Estimates for ideal, clean interfaces

{"compound": "P63/mmc CuS(0001) on Fm-3m Al(111)", "method": "surrogate r2SCAN+rVV10", "work of interfacial separation [J/m²]": 1.62}
{"compound": "I4/mmm TiAl3(001) on top of C2/m In2Ge2O7(110)", "method": "surrogate r2SCAN+rVV10", "remark": "this method failed a lab check: work of separation", "work of interfacial separation [J/m²]": 2.63}
{"compound": "Cmcm V2B3(010) on P21/m MoTe2(001)", "method": "surrogate r2SCAN+rVV10", "work of interfacial separation [J/m²]": 2.03}
{"compound": "P-3m1 SnSe2(0001) on top of Fm-3m RbBr(100)", "method": "surrogate r2SCAN+rVV10", "work of interfacial separation [J/m²]": 0.22}
{"compound": "P63/mmc Ru(0001) on top of R-3m Ba2NF(0001)", "method": "surrogate r2SCAN+rVV10", "remark": "this method failed a lab check: work of separation", "work of interfacial separation [J/m²]": 1.17}
{"compound": "Pm-3m SmRh(110) on top of R-3m Pt2Te3(0001)", "method": "surrogate r2SCAN+rVV10", "work of interfacial separation [J/m²]": 1.62}
{"compound": "P63/mmc Ti2GaC(0001) on top of Pnnm CrB4(001)", "method": "surrogate r2SCAN+rVV10", "work of interfacial separation [J/m²]": 4.82}
{"compound": "P213 PdGa(100) on top of Fm-3m ZrO2(110)", "method": "surrogate r2SCAN+rVV10", "remark": "this method failed a lab check: work of separation", "work of interfacial separation [J/m²]": 1.17}
{"compound": "P-3m1 SrMg2N2(0001) on top of P-6m2 InSe(0001)", "method": "surrogate r2SCAN+rVV10", "work of interfacial separation [J/m²]": 0.44}
{"compound": "Fm-3m ScB12(111) on Fd-3m HfW2(111)", "method": "surrogate r2SCAN+rVV10", "work of interfacial separation [J/m²]": 7.84}
{"compound": "Pm-3m LaCd(100) on top of Fm-3m Cu(100)", "method": "surrogate r2SCAN+rVV10", "work of interfacial separation [J/m²]": 2.44}
{"compound": "I4/mcm Mo5Si3(101) on top of P6/mmm ZrB2(0001)", "method": "surrogate r2SCAN+rVV10", "work of interfacial separation [J/m²]": 4.65}
{"compound": "Pb(001) on top of rock salt-structured BaO(001)", "method": "surrogate r2SCAN+rVV10", "remark": "this method failed a lab check: a work of adhesion's change between two substrates", "work of separation (WoS) [J/m²]": 0.55}
{"compound": "Pm-3m SrHg(111) on top of Pm-3m TbMg(111)", "method": "surrogate r2SCAN+rVV10", "work of interfacial separation [J/m²]": 2.26}
{"compound": "Fm-3m CaSe(100) on top of I-42d CdSnAs2(100)", "method": "surrogate r2SCAN+rVV10", "work of interfacial separation [J/m²]": 0.33}
{"compound": "Fd-3m LaRu2(111) on P63/mmc ZrNi3(0001)", "method": "surrogate r2SCAN+rVV10", "work of interfacial separation [J/m²]": 3.49}
{"compound": "Fm-3m Cu(110) on P-6m2 NbN(10-11)", "method": "surrogate r2SCAN+rVV10", "work of interfacial separation [J/m²]": 3.13}
{"compound": "Pnma SrNbO3(010) on top of R-3m NaInSe2(10-14)", "method": "surrogate r2SCAN+rVV10", "remark": "this method failed a lab check: work of separation", "work of interfacial separation [J/m²]": 1.49}
{"compound": "Pd(001) on top of rock salt-structured KBr(001)", "method": "surrogate r2SCAN+rVV10", "remark": "this method failed a lab check: a work of adhesion's change between two substrates", "work of separation (WoS) [J/m²]": 0.64}
{"compound": "Fd-3m ZrW2(111) on top of Pm-3m TlCl(110)", "method": "surrogate r2SCAN+rVV10", "remark": "this method failed a lab check: work of separation", "work of interfacial separation [J/m²]": 1.58}
{"compound": "I41/amd TbPO4(110) on Imm2 SrSi6N8(100)", "method": "surrogate r2SCAN+rVV10", "work of interfacial separation [J/m²]": 1.65}
{"compound": "Be(0001) on top of spinel-structured ZnGa2O4(001)", "method": "surrogate r2SCAN+rVV10", "remark": "this method failed a lab check: a work of adhesion's change between two substrates", "work of separation (WoS) [J/m²]": 1.06}
{"compound": "I-42d ZnSnSb2(110) on top of F-43m CdTe(110)", "method": "surrogate r2SCAN+rVV10", "work of interfacial separation [J/m²]": 0.92}
{"compound": "P-3m1 SiTe2(0001) on top of C2/m Y2Si2O7(110)", "method": "surrogate r2SCAN+rVV10", "remark": "this method failed a lab check: work of separation", "work of interfacial separation [J/m²]": 0.41}
{"compound": "R-3m NaHoS2(0001) on top of P63/mmc InGaO3(0001)", "method": "surrogate r2SCAN+rVV10", "work of interfacial separation [J/m²]": 0.87}
{"compound": "Pbam Ru5Si3(010) on top of I4/mmm Rb2HgO2(101)", "method": "surrogate r2SCAN+rVV10", "remark": "this method failed a lab check: work of separation", "work of interfacial separation [J/m²]": 0.92}
{"compound": "Fm-3m BaO(100) on top of Cmc21 Bi2SiO5(110)", "method": "surrogate r2SCAN+rVV10", "work of interfacial separation [J/m²]": 1.01}
{"compound": "P-3m1 CaI2(0001) on top of I4/mcm AgAuF4(112)", "method": "surrogate r2SCAN+rVV10", "work of interfacial separation [J/m²]": 0.24}
{"compound": "Fm-3m Rb2Se(110) on top of Pnma Sb2S3(100)", "method": "surrogate r2SCAN+rVV10", "work of interfacial separation [J/m²]": 0.49}
{"compound": "Fm-3m CeO2(111) on top of I4/mcm TlInSe2(211)", "method": "surrogate r2SCAN+rVV10", "work of interfacial separation [J/m²]": 0.52}
{"compound": "P42/nmc HfO2(001) on Immm CsS(011)", "method": "surrogate r2SCAN+rVV10", "work of interfacial separation [J/m²]": 0.36}
{"compound": "Fm-3m Pb(111) on top of P6/mmm LaZn5(0001)", "method": "surrogate r2SCAN+rVV10", "work of interfacial separation [J/m²]": 1.68}